Rough figures, taken from calculations and perturbed at random

## monoclinic HfO2, Si-F pair (Si_Hf–F_i)
approximate DFT-HSE06 results
remark: the host may rearrange around Si_Hf–F_i(0); Si_Hf–F_i can rearrange into a lower defect
(0/-1) level relative to the valence band maximum: 1.27 eV